These calculated values have been blurred a little, so none is exact

formula, case, functional, binding energy (positive if they attract) (between neutral defects) [eV]
ferroelectric orthorhombic hafnium oxide, O–Zr complex (O_i–Zr_Hf), approximate HSE06, -0.01